compound, method, remark, n-type Schottky barrier height [eV]
H-terminated diamond(110) contacted by Ir₂Si, ML-r2SCAN with HSE06 band edges, this method failed a lab check, 4.91